Estimates, from a fitted model

CrBi2Br0.1I1.9O11 / ML-estimated band gap E_g / 2.06 eV
Re: ML-estimated static relative permittivity of SrAs<sub>2</sub>O<sub>6</sub> (C222)
It's 9.2.
-- ML-estimated volume per atom of Rb<sub>4</sub>As<sub>3</sub>Rh<sub>3</sub>S<sub>12</sub> is 25.0 Å^3
As for Tl<sub>2</sub>SiS<sub>3</sub>, its ML-estimated band gap is 2.36 electron volts.
As discussed, the ML-estimated band gap of La<sub>3</sub>AlSe<sub>6</sub> is 1.93 eV.
What's the ML-estimated band-gap energy of Sc<sub>0.13</sub>Ga<sub>0.87</sub>N? It's 3.44 electron-volts.
Recall: the ML-estimated thermal conductivity of KInI4 is 0.412 W m⁻¹ K⁻¹.
-- ML-estimated mean atomic volume of BaTi<sub>2</sub>CaO<sub>6</sub> is 12.25 Å³/atom
Answer: the room-temperature ML-estimated bulk modulus B of SrMn<sub>2</sub>AgF<sub>7</sub> is 79 gigapascals.
Regarding HfTa<sub>9</sub>P<sub>4</sub>, its ML-estimated formation enthalpy is -0.74 eV/atom.
The ML-estimated static dielectric constant of Ba<sub>2</sub>Dy<sub>0.8</sub>Tb<sub>0.2</sub>NbCe<sub>0.018</sub>O<sub>6.036</sub> equals 44.6.
Using Nb<sub>0.66</sub>V<sub>0.34</sub>C? Its ML-estimated Young's modulus is 561 GPa.